Estimated by a model fitted to DFT

Calculations on hafnium on the silicon site paired with a copper interstitial in 4H-SiC with ML-predicted HSE06 yield a binding energy of the +1 complex of 0.43 eV.

Calculations on B substituting for Si and one Ba atom in place of a host Si atom side by side in β-Si3N4 with ML-estimated HSE06 yield a binding energy of the complex formed via B_Si(-1) + Ba_Si(-1) → B_Si–Ba_Si(-2) of 0.67 eV.

With ML-predicted HSE06, we obtain for a N atom occupying an O site next to substitutional Na on the Hf sublattice in monoclinic HfO2 (space group P21/c) a complex binding energy, N_O(+4) + Na_Hf(-1) → N_O–Na_Hf(+3) of 3.33 eV.

With ML-estimated r2SCAN, we obtain for the Se interstitial in the +2 charge state in MgO (space group Fm-3m) (rock-salt) a diffusion barrier of 1.18 eV.

With estimated HSE06, we obtain for barium at an aluminum site paired with fluorine substituting for oxygen in alpha-Al2O3 (remark: shallow levels aren't counted) a thermodynamic 0/-2 level above the valence band of 7.49 eV.

With ML-estimated HSE06, we obtain for the V_Sn defect with a single Sc atom replacing Sn as its nearest neighbour in rutile SnO2 (space group P42/mnm) a binding energy (positive if they attract) (Fermi level at mid-gap) of 0.99 eV.

With ML-r2SCAN, we obtain for the Be interstitial [+2] in GeO2 (rutile) a diffusion barrier of 0.74 eV.

With ML-HSE06, we obtain for an interstitial Ni atom in the first coordination shell of In substituting for B in cubic BN (remark: shallow levels aren't counted) an energy of the +2/+1 transition above the valence band top of 0.91 eV.

With ML-predicted HSE06, we obtain for a complex of Sn replacing a Ge atom and a N atom at an interstitial site in germanium a pair binding energy (Sn_Ge(0) + N_i(-1) → Sn_Ge–N_i(-1)) of 0.08 eV.

Calculations on Ta on the Si site paired with a Si vacancy in charge state 0 in silicon with estimated HSE06 yield a migration energy of 2.27 eV.

With ML-estimated HSE06, we obtain for Sc on the Al site paired with a Sn atom occupying an Al site in wurtzite AlN (space group P63mc) a binding energy of the pair in charge state +1 of -0.02 eV.

With ML-estimated HSE06, we obtain for one Ni atom in an interstitial position next to one F atom in place of a host P atom in zinc-blende GaP (space group F-43m) a binding energy (positive if they attract) (Fermi level at the valence band's top) of -0.06 eV.

Calculations on the first-neighbour pair formed by a single Li interstitial and the N monovacancy in wurtzite GaN with ML-estimated HSE06 yield a binding energy (attraction positive) for v_N(-1) + Li_i(+1) → v_N–Li_i(0) of 1.29 eV.

Calculations on the As_Hf-Re_Zr pair in Hf0.5Zr0.5O2 in hafnia's polar orthorhombic form, with Hf and Zr in alternate (001) planes with ML-HSE06 yield an energy lowering upon pairing, As_Hf(+1) + Re_Zr(+1) → As_Hf–Re_Zr(+2) of 0.17 eV.

Calculations on mobile interstitial Fe in the 0 charge state in Sc2O3 (bixbyite) with estimated HSE06 yield a hopping barrier for long-range diffusion of 0.93 eV.

With ML-estimated DFT-HSE06, we obtain for the complex formed by interstitial vanadium and the Ga vacancy in β-Ga₂O₃ (space group C2/m, monoclinic) a binding energy (positive if they attract) (v_Ga(-3) + vanadium_i(+2) → v_Ga–vanadium_i(-1)) of 4.02 eV.

Calculations on Ge replacing a Zn atom next to an O atom at an interstitial site in zinc-blende ZnS with surrogate HSE06 (remark: shallow levels aren't counted) yield a ε(+2/0) − E_V of 1 eV.

With ML-HSE06, we obtain for an extra H atom between lattice sites and a single Mg atom replacing B side by side in zinc-blende BAs (remark: shallow levels aren't counted) a (0/-2) level measured from the valence band maximum of 1.59 eV.

Calculations on Ba occupying one Zr site with the Mo-on-Zr substitution as its nearest neighbour in monoclinic ZrO2 with ML-HSE06 yield a binding energy (attraction positive) for Ba_Zr(-2) + Mo_Zr(0) → Ba_Zr–Mo_Zr(-2) of 0.19 eV.

With estimated HSE06, we obtain for the Ge_Zn-V_Ga pair in crystalline InGaZnO4, with Ga and Zn ordered in rows a binding energy, neutral complex from neutral partners of 4.42 eV.

With ML-r2SCAN, we obtain for Ti_int, q = 0 in ZnTe (zinc-blende) an energy barrier for diffusion (excluding formation) of 1.15 eV.

Calculations on Cr interstitial with charge +2 in rutile TiO2 with ML-HSE06 yield a migration barrier of 1.64 eV.

With ML-HSE06 hybrid DFT, we obtain for a vacant Y site adjacent to interstitial vanadium in cubic yttria (space group Ia-3, #206) a binding energy of the complex (> 0 is attractive) for Va<sub>Y</sub><sup>-3</sup> + vanadium<sub>i</sub><sup>+2</sup> → (Va<sub>Y</sub>-vanadium<sub>i</sub>)<sup>-1</sup> of 3.53 eV.

With ML-HSE06, we obtain for Cu on Si's site next to interstitial C in HfSiO4 (space group I41/amd) a binding energy (positive if they attract) (between neutral defects) of 6.59 eV.

With estimated r2SCAN, we obtain for B migration by the interstitial mechanism in GaSb (space group F-43m) (zinc-blende, charge -1) a kinetic barrier to long-range diffusion of 0.71 eV.

Calculations on Ge interstitial carrying total charge 0 in ZnSe (space group F-43m) (zinc-blende) with surrogate r2SCAN yield a long-range migration barrier of 0.66 eV.

Calculations on Cd on Ca's site next to Hf on Ca's site in CaF2 (space group Fm-3m) with estimated HSE06 (remark: shallow levels aren't counted) yield an energy of the +3/+2 transition above the valence band top of 0.49 eV.

Calculations on the Ca-on-Si substitution and a single F interstitial side by side in alpha-quartz SiO2 (space group P3221) with estimated HSE06 yield a binding energy (positive if they attract) (Ca_Si(0) + F_i(0) → Ca_Si–F_i(0)) of 1.97 eV.

Calculations on the +5 state of interstitial Ta atoms in CdTe (space group F-43m) (zinc-blende) with estimated r2SCAN yield a diffusion barrier of 1.76 eV.

Calculations on Sn substituting for In paired with a Fe atom at an interstitial site in bixbyite In2O3 with ML-estimated HSE06 (remark: shallow levels aren't counted) yield a +3/+2 ionization level above the VBM of 1.55 eV.

With surrogate HSE06, we obtain for Mg on Si's site next to O on N's site in sinoite (Si2N2O) a binding energy for Mg_Si(-2) + O_N(+1) → Mg_Si–O_N(-1) of 3.07 eV.

Calculations on Fe on In's site next to interstitial H in zinc-blende InP (space group F-43m) with estimated HSE06 yield a fixed-charge binding energy for Fe_In(0) + H_i(+1) → Fe_In–H_i(+1) of 0.39 eV.